According to ML-r²SCAN+rVV10, bilayer BiI2 (remark: this method failed a lab check) has a work of separation of 0.194 J/m².

According to ML-r2SCAN, ZrVSi in contact with H-terminated diamond (111) has an interface energy of 0.80 J/m².

According to ML-r2SCAN, the (201) surface of Pr3In2Sn3 (Cmcm) has a surface energy of 0.77 J/m².

At the ML-r²SCAN+rVV10 level, CuScSnTe3 (P21/m) shows a hole mass of 0.49 m_e.

According to ML-r2SCAN, the (100) surface plane of C2 Si1 Zn1 (Pna21) (from the bulk band edges) has an ionization potential of 5.30 eV.

At the ML-r²SCAN+U level, As2 Ca1 Cu1 O7 (P21/c) shows a formation energy of -1.80 eV per atom.

According to ML-r²SCAN+rVV10 with HSE06 band edges, a Zr5Te4 (110) [I4/m] contact to InGaSb2 (100) [P-4m2] [zincblende (110)] (remark: this method failed a lab check) has an electron barrier of 0.07 eV.

At the ML-r2SCAN level, the amorphous SiO2/HfO2 interface with 10.9×10¹⁴ strontium atoms per cm² added as an oxide layer (remark: a learned potential made the glass; this method failed a lab check; the HfO2 is largely crystalline) shows a threshold shift of -1.148 V.